SbAsSe3 (#5) / ML-r²SCAN+rVV10 / formation energy: -0.17 eV per atom
H17C24Br7O10 (#142) / ML-r²SCAN+rVV10 / formation energy: -0.24 eV per atom
InP2O6F (#15) / ML-r²SCAN / formation energy: -2.35 eV per atom
Ca5Rh2Sb (I4/mcm) / ML-r²SCAN / formation energy: -0.65 eV per atom